At the ML-r²SCAN+rVV10 level, Ag(111) on La-ended La2SiO5(010) (X1 oxyorthosilicate structure) (remark: this method failed a lab check) shows a work of separation of 0.69 J/m².
At the ML-r²SCAN with HSE06's shift level, a-In3As47Se50 (at.%) (remark: a learned potential made the glass; this method failed a lab check) shows an estimated Tauc gap of 1.39 eV.
At the ML-DD-r²SCANH with spin-orbit coupling level, Ag2BeSiSeS3 [Cc, #9] shows an estimated band gap of 3.24 eV.
According to ML-DFT-HSE06, the point defect O_i in Mg7Al22O40 [C2, #5] (remark: further charges may be stable) has a transition level above valence band (+1/0) of 0.83 eV.
According to ML-r²SCAN with HSE06 band edges, a Lu3Si5/c-BN(110) Schottky junction (remark: this method failed a lab check) has an electron barrier of 2.63 eV.
According to ML-r²SCAN, quasi-harmonic to first order, RhGe8 [I4/mmm, #139] has a mean linear thermal expansion at 300 K by r2SCAN of 11.3 10⁻⁶/K.
At the ML-DFT-r2SCAN level, a-Si0.61Mg0.31Ti0.08O1.19N0.33 (remark: a learned potential made the glass) shows a formation energy of -2.49 eV/atom.
According to ML-r²SCAN+rVV10, the (001) surface of Ti2UTc2 [C2/c] has a surface energy of 2.50 J/m².